Surrogate-model predictions

| Formula | Symmetry | Case | Method | Remark | Result |
|---|---|---|---|---|---|
| elemental silicon | - | Cr–Co defect pair (Cr_Si–Coᵢ) | ML-hybrid DFT (HSE06) | shallow levels aren't counted | ε(+2/+1) − E_v 0.03 eV |
| 2H-molybdenum(IV) sulfide | P6₃/mmc | Mg–Te defect pair (Mg_Mo–Te_S) | ML-hybrid DFT (HSE06) | - | E_b for Mg_Mo⁻³ + Te_S⁰ ⇌ (Mg_Mo-Te_S)⁻³ (energy cost of separating the pair) 0.24 eV |